## Fd-3m ZrMo2(100) on F-43m BP(110)
ML-r2SCAN+rVV10 with HSE06 band edges results
remark: this method failed a lab check
n-type Schottky barrier height: 1.11 eV

## TiSi2(010) (Cmcm)/AgScO2(01-12) (R-3m)
ML-r2SCAN+rVV10 with HSE06 band edges results
remark: this method failed a lab check
n-type Schottky barrier height: 0.92 eV

## In(110) (I4/mmm)/Th3N4(0001) (R-3m)
ML-r2SCAN+rVV10 with HSE06 band edges results
remark: this method failed a lab check
n-type Schottky barrier height: 0.82 eV

## Fm-3m YP(100) on F-43m InP(100), fit 3
ML-r2SCAN+rVV10 with HSE06 band edges results
remark: this method failed a lab check
n-type Schottky barrier height: 0.93 eV

## Hf3AlN(001) (Cmcm)/TeO2(101) (P41212)
ML-r2SCAN+rVV10 with HSE06 band edges results
remark: this method failed a lab check
n-type Schottky barrier height: 1.28 eV

## NbAs(101) (I41md)/Si2N2O(010) (Cmc21)
ML-r2SCAN+rVV10 with HSE06 band edges results
remark: this method failed a lab check
n-type Schottky barrier height: 4.02 eV

## MnPt(001) (P4/mmm)/Al2O3(0001) (R-3c)
ML-r2SCAN+rVV10 with HSE06 band edges results
remark: this method failed a lab check
n-type Schottky barrier height: 4.00 eV

## Ga(001) (Cmce)/ScAlN2(100) (Pmc21) [wurtzite (11-20)]
ML-r2SCAN+rVV10 with HSE06 band edges results
remark: this method failed a lab check
n-type Schottky barrier height: 1.84 eV